Formula; Space group; Functional; CIELAB lightness L*
ScRhAl4; Pmma; ML-DFT (r2SCAN); 81.3
bismuth antimonide (BiSb); P-3m1; ML-r2SCAN+rVV10; 89.5